Estimates, from a fitted model

# ML-estimated elastic constant C44 [gigapascals]; ML-estimated volume per atom [Å³]
cubic Cu-Au compound Cu$_{0.8}$Au$_{0.2}$ [Fm-3m] = 72 12.85
Al-Co-W-Mo compound Al$_{0.8}$Co$_{6.32}$W$_{0.748}$Mo$_{0.132}$ = 150 11.59
Cu$_{2}$O$_{4}$Ti = 52 10.76
YSiRh4 = 90 15.88
cubic Nb$_{3}$P$_{7}$ (niobium phosphide) [Im-3m] = 100 15.53
CaSnF6 = 18 17.77
Li-Y-Ga-Rh compound Li$_{3}$YGaRh = 24 17.80
EuLaO$_{3}$ (europium lanthanum oxide) = 58 15.61